compound & symmetry & case & theory & remark & (0/−1) level relative to the valence band maximum [eV] \\
\hline
Ca$_2$O$_8$Se$_3$ & P$\bar{1}$ & N replacing O & ML-r2SCAN with HSE06 band edges & further charges may be stable & 2.2 \\
Sc2Hf2O7 & C2/m & Sb on Sc's site & ML-DD-RSH-CAM & further charges may be stable & 6.1 \\
hafnium rhodium iridium arsenide (Hf$_2$RhIrAs$_2$) & Pm & Co replacing As & ML-r2SCAN with HSE06 band edges & further charges may be stable & 0.2 \\
GeN$_4$SiZn$_2$ & I$\bar{4}$ & Li replacing Zn & ML-DD-RSH-CAM & further charges may be stable & 1.1 \\
yttrium lutetium oxide (YLuO$_3$) & Pnma & Sc replacing Lu & ML-r2SCAN with HSE06 band edges & further charges may be stable & 5.5 \\
magnesium sulfide & R3m & As replacing S & ML-r2SCAN with HSE06 band edges & further charges may be stable & 2.1 \\
barium lutetium rhodium oxide (Ba$_3$LuRhO$_6$) & R$\bar{3}$c & N replacing O & ML-DD-RSH-CAM & further charges may be stable & 2.7 \\
magnesium indium aluminum oxide (Mg$_2$In$_3$AlO$_8$) & C2/m & Y replacing Al & ML-HSE06 & further charges may be stable & 4.4 \\
AlCu$_2$GaS$_2$Se$_2$ & C2 & H at an interstitial site & ML-r2SCAN with HSE06 band edges & further charges may be stable & 1.2 \\
gallium niobium oxide (GaNb$_3$O$_9$) & C2/c & P replacing O & ML-r2SCAN with HSE06 band edges & further charges may be stable & 3.5 \\
Li8P2Se & Immm & P vacancy & ML-r2SCAN with HSE06 band edges & further charges may be stable & 2.3 \\
Ge$_5$Si$_{11}$ & Cm & Dy replacing Ge & ML-DD-RSH-CAM & further charges may be stable; 4f levels left out & 0.2 \\